Estimates, from a fitted model

ML-estimated highest phonon frequency [cm⁻¹]
NaNb(PO<sub>4</sub>)<sub>2</sub>, 1224
Ca<sub>2</sub>S, 238
TaGeAs (P4/nmm, No. 129), 284
Na<sub>0.02</sub>K<sub>1.98</sub>PbO<sub>3</sub>, 554
Fe<sub>0.01</sub>Ti<sub>0.99</sub>In<sub>0.56</sub>, 285
V<sub>0.92</sub>Al<sub>0.08</sub>O<sub>2</sub>, 865
Sr<sub>5</sub>Fe<sub>5</sub>O<sub>14</sub>, 553
SrMn(AsO4)2 (C2/m), 924
Ge<sub>0.98</sub>Co<sub>0.02</sub>, 300
Zn<sub>3</sub>WO<sub>6</sub>, 840
CrAgSe<sub>1.96</sub>S<sub>0.04</sub> (R3m, No. 160), 288
Cu<sub>2</sub>InS<sub>15</sub>Sb<sub>5</sub>, 388
AgCr(SO<sub>4</sub>)F, 1149
Co<sub>3</sub>Sn<sub>1.4</sub>Ge<sub>0.6</sub>S<sub>2</sub>, 415
Sr<sub>3</sub>Ta<sub>2</sub>ZnO<sub>9</sub>, 843
Cd0.01Hg0.99S, 330
ZnCo<sub>2</sub>O<sub>3</sub>, 525
Co<sub>2</sub>Re<sub>3</sub>O<sub>8</sub>, 749
WH<sub>3</sub>, 1823
Cs<sub>2</sub>PtF<sub>4</sub>, 513
Bi<sub>3</sub>Te<sub>2</sub>F<sub>21</sub>, 688
BaAg<sub>3</sub>Si, 273
AgSeO4, 873
Tl2RuCl6, 350
BaMg(GeO<sub>3</sub>)<sub>2</sub>, 893
Cs<sub>2</sub>KHoCl<sub>6</sub>, 281
Eu<sub>4</sub>In<sub>2</sub>AgBi, 125
EuAuN<sub>2</sub>, 632
Na2HgSBr2, 324
TiC<sub>8</sub>, 1454
rubidium lead trichloride (RbPbCl<sub>3</sub>), 175
Y<sub>2</sub>MgNiO<sub>5</sub>, 741